Estimates from a network trained on simulations (not calculations)

ML-r2SCAN meta-GGA run on TeSe3O9 (P212121) finished: bulk modulus B0 = 21.5 GPa